Predictions of a model fitted to DFT for real and hypothetical materials (not first-principles results):

Formula	Functional	Remark	Work of separation W_sep [J/m^2]
RbIO₃ (112̄0) [R3m] with a Re (0001) [P6₃/mmc] overlayer, coincidence cell 2	ML-r2SCAN+rVV10	this method failed a lab check	2.47
SnSb₂Te₄ (0001) [R3̄m] with a Ni₃Se₂ (101̄1) [R32] overlayer, coincidence cell 2	ML-r2SCAN+rVV10	this method failed a lab check	0.43